Ca4Mg2Zn6In3 [C2/c, No. 15]; ML-r2SCAN meta-GGA; E_f: -0.32 eV atom⁻¹
Si9Ge3B4N20 [P63/mmc], (10-11) surface, from the bulk band edges; ML-r2SCAN meta-GGA; ionization potential: 6.28 eV
Cs2TaO4 [I4/mmm, No. 139]; ML-HSE06 hybrid DFT; predicted energy band gap: 0.00 eV
Ca3NiC4 [C2/m, No. 12]; ML-r2SCAN meta-GGA; predicted energy band gap: 0.00 eV
(100)-oriented Cr5NiRh6 surface [Immm, No. 71]; ML-r2SCAN meta-GGA; surface energy per unit area: 2.35 J/m^2
V5GaSe [P4/mmm, No. 123], Se(i) diffusion, path: the easiest; ML-r2SCAN on a learned potential's paths; migration barrier: 1.08 eV
amorphous Si–Sb–Te–Se (22 at.% Si, 32 at.% Sb, 39 at.% Te and 7 at.% Se); an ML model of a learned potential; mass density (ρ): 4.99 g/cm³
SrMg2La2 [C2/m, No. 12]; ML-r2SCAN meta-GGA; G: 13.6 GPa
amorphous Si-B-Zr-O-N (cation ratio Si:B:Zr = 91:5:4, N/(N+O) = 0.23); ML-r2SCAN+rVV10 (remark: a learned potential made the glass); E: 97 GPa
Ga(010) on top of ruthenium diboride-type OsB2(110); ML-r2SCAN+rVV10 (remark: this method failed a lab check); work of separation: 2.57 J/m^2
Ta3GaNi3Pd2 [Immm]; ML-r2SCAN meta-GGA; G: 75 GPa
K2CdB2SO8 [Pc, No. 7]; ML-r2SCAN+rVV10 (remark: without LO-TO splitting); highest-frequency Γ mode without LO–TO splitting: 1430 cm-1